ML-r2SCAN+rVV10 gives Sr8GaCu8Sb3P4 (P-6m2) a mean interband ε″ (800–2500 nm) of 5.3.
ML-r²SCAN predicts that InLaWO6 (P-31c) has a conduction-band density-of-states effective mass of 1.38 mₑ.
ML-r²SCAN gives Sc5AgAu4 (P4/mmm) a SOC-corrected formation energy of -0.77 eV per atom.
ML-r2SCAN with HSE06 band edges predicts that Ta_Ti in Ca₂TiO₄ (#62) (in the growth regime where the defect forms most readily) (remark: further charges may be stable) has a formation energy E_f of the defect with charge -1 for a Fermi level at the top of the valence band of 7.25 eV.